junction between ZnSeTe (Te content 62.5%) and Al0.0625Ga0.9375As0.75P0.25 on a (001) InP substrate; ML-HSE06 with spin–orbit coupling (remark: this method failed a lab check); valence band offset Ev(ZnSe0.375Te0.625) − Ev(Al0.0625Ga0.9375As0.75P0.25): -0.31 eV
AlAs0.25P0.75/Hg0.5Zn0.5S on InP(001); ML-HSE06 with spin–orbit coupling (remark: this method failed a lab check); valence band offset Ev(AlAs0.25P0.75) − Ev(Hg0.5Zn0.5S): 0.34 eV
In0.6875Al0.3125As/Al0.375Ga0.625As on Al0.9375Ga0.0625As(001); ML-HSE06 with spin–orbit coupling (remark: this method failed a lab check); valence band offset Ev(In0.6875Al0.3125As) − Ev(Al0.375Ga0.625As): 0.27 eV
In0.625Ga0.375As/Zn0.75Mg0.25S0.125Te0.875 on CdTe(001); ML-HSE06 with spin–orbit coupling (remark: this method failed a lab check); valence band offset Ev(In0.625Ga0.375As) − Ev(Zn0.75Mg0.25S0.125Te0.875): 0.47 eV